a Pd(001)/NaCl(001) stack was studied in ML-r²SCAN+rVV10 (remark: this method failed a lab check), where its interface separation energy equals 0.63 J/m².
Within ML-r²SCAN with hybrid band edges, 1L-MoS₂ with an a-La₀.₈Zr₀.₂O₁.₆ overlayer (remark: a learned potential made the glass; this method failed a lab check) is found to have a CBO (La₀.₈Zr₀.₂O₁.₆ relative to MoS₂) of 3.67 eV.